{"compound": "AgRhZr", "space_group": "P-62m", "method": "ML-r2SCAN", "direction-averaged coefficient of linear thermal expansion (CLTE) at 300 K [ppm/K]": 11.3}
{"compound": "Ta3B4", "space_group": "Immm", "method": "ML-r2SCAN", "direction-averaged coefficient of linear thermal expansion (CLTE) at 300 K [ppm/K]": 5.2}
{"compound": "BiAl7Ga7As13", "space_group": "R3", "method": "ML-r2SCAN", "direction-averaged coefficient of linear thermal expansion (CLTE) at 300 K [ppm/K]": 5.8}
{"compound": "Ru3Sn3Zn2", "space_group": "P6_3/mcm", "method": "ML-r2SCAN", "direction-averaged coefficient of linear thermal expansion (CLTE) at 300 K [ppm/K]": 11.4}
{"compound": "AgNa4F5", "space_group": "R-3m", "method": "ML-r2SCAN, quasi-harmonic to first order", "mean linear thermal expansion coefficient at 300 K from r2SCAN [ppm/K]": 32.7}
{"compound": "PtTm2Si", "space_group": "P2_1/m", "method": "ML-r2SCAN, quasi-harmonic to first order", "mean linear thermal expansion coefficient at 300 K from r2SCAN [ppm/K]": 9.6}
{"compound": "SnRuLaH", "space_group": "Pnma", "method": "ML-r2SCAN, quasi-harmonic to first order", "mean linear thermal expansion coefficient at 300 K from r2SCAN [ppm/K]": 10.4}
{"compound": "ZnBe12Mg2Se15", "space_group": "C2/m", "method": "ML-r2SCAN", "direction-averaged coefficient of linear thermal expansion (CLTE) at 300 K [ppm/K]": 9.1}